Machine-learning estimates for possibly hypothetical materials (not first-principles results)

Na2TiSe3 (Cmc2_1)
functional: ML-r2SCAN
lattice contribution to the thermal conductivity at 300 K (directional average, single isotope per element, r2SCAN + BTE): 0.90 W m-1 K-1

SrIF (P4/nmm), at 300 K
functional: ML-r²SCAN+rVV10
lattice thermal conductivity without isotope scattering: 2.41 W m-1 K-1

Y3Sc4InH8O16 (P2_1/m), 300 K
functional: ML-r2SCAN
lattice thermal conductivity without isotope scattering: 4.1 W m-1 K-1

Mg17MnCd2Te3S17 (C2), 300 K
functional: ML-r²SCAN+rVV10
lattice thermal conductivity without isotope scattering: 7.1 W m-1 K-1

Li7O2Br3 (I4/mmm), 300 K
functional: ML-r2SCAN
lattice thermal conductivity without isotope scattering: 2.45 W m-1 K-1

Li11CuZr4Nb4Te8O48 (P1), 300 K
functional: ML-r2SCAN
lattice thermal conductivity without isotope scattering: 3.5 W m-1 K-1

ErOBr (P4/nmm), temperature: 300
functional: ML-r²SCAN+rVV10
lattice contribution to the thermal conductivity at 300 K (directional average, single isotope per element, r2SCAN + BTE): 6.8 W m-1 K-1

SiGePt2O8 (P2_1)
functional: ML-r2SCAN
lattice contribution to the thermal conductivity at 300 K (directional average, single isotope per element, r2SCAN + BTE): 25.6 W m-1 K-1

LiScS2 (R-3m), 300 K
functional: ML-r2SCAN
lattice thermal conductivity without isotope scattering: 4.8 W m-1 K-1

AlCr2VO6 (R3), at 300 K
functional: ML-r²SCAN+U
lattice thermal conductivity without isotope scattering: 23.3 W m-1 K-1

MgZnCl4 (R-3m), temperature: 300
functional: ML-r²SCAN+rVV10
lattice contribution to the thermal conductivity at 300 K (directional average, single isotope per element, r2SCAN + BTE): 3.4 W m-1 K-1

GaAl7Sb8 (C2/m), temperature: 300
functional: ML-r2SCAN
lattice contribution to the thermal conductivity at 300 K (directional average, single isotope per element, r2SCAN + BTE): 32.1 W m-1 K-1

SrCa3Zn2Si6N12 (P-1), 300 K
functional: ML-r2SCAN
lattice thermal conductivity without isotope scattering: 4.2 W m-1 K-1

MnFe2F6 (P4_2/mnm), 300 K
functional: ML-r²SCAN+U
lattice thermal conductivity without isotope scattering: 6.6 W m-1 K-1

CaCuBi4O8 (P6_3/mmc), 300 K
functional: ML-r2SCAN
lattice thermal conductivity without isotope scattering: 2.56 W m-1 K-1

BaCd3Sn4O12 (Im-3), at 300 K
functional: ML-r2SCAN
lattice thermal conductivity without isotope scattering: 5.0 W m-1 K-1

CsRb3SnH6Ir (P-4n2), 300 K
functional: ML-r2SCAN
lattice thermal conductivity without isotope scattering: 0.63 W m-1 K-1

Sr2ScSbO6 (Fm-3m)
functional: ML-r2SCAN
lattice contribution to the thermal conductivity at 300 K (directional average, single isotope per element, r2SCAN + BTE): 4.5 W m-1 K-1

BaPr2S4 (Pnma), 300 K
functional: ML-r²SCAN+rVV10
lattice thermal conductivity without isotope scattering: 2.28 W m-1 K-1

Mg15Cd10SnSe27 (Imm2)
functional: ML-r²SCAN+rVV10
lattice contribution to the thermal conductivity at 300 K (directional average, single isotope per element, r2SCAN + BTE): 3.8 W m-1 K-1

LaIn(NbO4)2 (I-4), 300 K
functional: ML-r2SCAN
lattice thermal conductivity without isotope scattering: 1.81 W m-1 K-1

Lu2Si2O7 (P2_1/c), temperature: 300
functional: ML-r2SCAN
lattice contribution to the thermal conductivity at 300 K (directional average, single isotope per element, r2SCAN + BTE): 6.9 W m-1 K-1

K3AlSb2 (Ibam)
functional: ML-r²SCAN+rVV10
lattice contribution to the thermal conductivity at 300 K (directional average, single isotope per element, r2SCAN + BTE): 0.97 W m-1 K-1

TlCu3O2 (I4/mmm), 300 K
functional: ML-r²SCAN+U
lattice thermal conductivity without isotope scattering: 1.00 W m-1 K-1